Output of a DFT surrogate

Ge4SnS8 in R-3m, (10-11) surface by an ML model of the study of adsorption in HSE06+D4 (starting from r2SCAN's structures) -> hydrogen adsorption energy E_ads at the HSE06-D4 level -0.15 eV
stack with a mixed oxide of tin (75%) and tungsten (25%) between amorphous SiO2 and amorphous HfO2 by ML-DFT (r2SCAN) (remark: a learned potential made the glass; this method failed a lab check; the HfO2 is largely crystalline) -> change in threshold voltage -0.129 V
Ba-Zn-Fe-Ir compound BaZn7FeIr9 in No. 162 by ML-DFT (r2SCAN) -> electron-phonon resistivity at 300 K 30.7 μΩ·cm
Al(001) on a KCl(001) (rock salt type) substrate by ML-r2SCAN+rVV10 with HSE06 band edges -> electron barrier height 3.18 eV
CaY14Hf7Zn47Au2 in No. 156 by ML-DFT (r2SCAN) -> free-carrier plasma frequency 2.19 eV
K5Nb12O32 (potassium niobium oxide) in No. 10 by ML-DFT (r2SCAN) (remark: without LO-TO splitting) -> highest-frequency Γ mode without LO–TO splitting 935 1/cm
Hf0.63Ti0.19Zr0.18O2 glass by ML-r2SCAN with HSE06's shift (remark: a learned potential made the glass; this method failed a lab check) -> estimated optical band gap E_g from the Tauc plot 4.36 eV
Al3Sc(111) on LaGaO3(120) (orthorhombic perovskite structure) by ML-r2SCAN+rVV10 with HSE06 band edges -> electron barrier height 1.81 eV
Li2Ti2Si2O7 in No. 40 by ML-r2SCAN+U+rVV10 -> shear modulus G 74 GPa
Th3MoN6 (thorium molybdenum nitride) in No. 36 by ML-DD-r2SCANH -> estimated energy gap 3.11 eV
Rh, dilute Ti impurity by ML-DFT (r2SCAN) -> dissolution energy from the elemental solute -2.68 eV
amorphous Zr24Se52Te24 by ML-r2SCAN+rVV10 (remark: a learned potential made the glass) -> formation energy E_f -0.76 eV/atom